ML-r²SCAN+U predicts that MgFe4O5 [C2/m] has a shear modulus of 75 GPa.

ML-r²SCAN with hybrid band edges gives a film of amorphous Mg0.7Al0.3O1.15 on InAs (remark: a learned potential made the glass; this method failed a lab check) an electron barrier of 3.09 eV.

an ML model of a dielectric-dependent hybrid+SOC gives a PbSn0.5Ti0.5O3/BiYO3 heterostructure, (001) orientation, at the in-plane lattice constant of KTaO3 (remark: this method failed a lab check) an electron barrier from the first layer into the second of 0.88 eV.

ML-r²SCAN on a learned potential's paths predicts that W migration by the vacancy mechanism in TlW2SbO8 [P-1] (charge: 2, path: the easiest) has a migration barrier of 2.46 eV.

ML-DFT (r2SCAN) gives K2PrWO4(PO4) [Ibca] (remark: 4f levels left out) a predicted band gap of 5.28 eV.

ML-r²SCAN, from the Fermi surface predicts that Cu3MoTe4 [P-43m] has a mean plasma frequency of 1.65 eV.

ML-r²SCAN with HSE06 band edges predicts that a chlorine atom occupying an oxygen lattice site (Cl_{O}) in MgZn2O3 [I4/mmm] (in the growth regime where the defect forms most readily) (remark: further charges may be stable) has a formation energy with Fermi level in mid gap of 1.51 eV.

ML-hybrid DFT (HSE06) gives Li on Mg's site in BaMgO2 [Cmcm] (remark: further charges may be stable) a transition level above valence band (0/-1) of 0.70 eV.

ML-hybrid DFT (HSE06) predicts that a nitrogen vacancy defect (Va_{N}) in Ca3VN3 [Cmcm] (remark: further charges may be stable) has a transition level above valence band (+1/0) of 1.27 eV.

ML-DFT (r2SCAN) gives Sr6Ge2H9Cl5 [Cm] a hole mass of 1.34 m_e.

ML-DFT (r2SCAN) gives CaBaOSe [P6_3mc] (temp. 300 K) an isotopically pure lattice thermal conductivity of 3.3 W/(m K).

ML-HSE06+SOC gives an In0.5625Ga0.4375As/Al0.125Ga0.875Sb heterostructure, (001) orientation, at the in-plane lattice constant of InAs (remark: this method failed a lab check) a hole barrier from the first layer into the second of -0.40 eV.